# Surrogate-model predictions for known or invented materials

We ran ML-r²SCAN+U on FePaAsO5 [C2/c] (remark: without LO-TO splitting) and found that its top zone-centre optical mode is 798 1/cm.
When CeB2N [R-3m] is calculated with ML-DFT-r2SCAN (remark: without LO-TO splitting), the top zone-centre optical mode is 1201 1/cm.
We ran ML-r²SCAN+rVV10 on Zn3In2Te6 [R3] (remark: without LO-TO splitting) and found that its top zone-centre optical mode is 198 1/cm.
We ran ML-DFT-r2SCAN on La24In7BO48 [Cm] (remark: without LO-TO splitting) and found that its top zone-centre optical mode is 746 1/cm.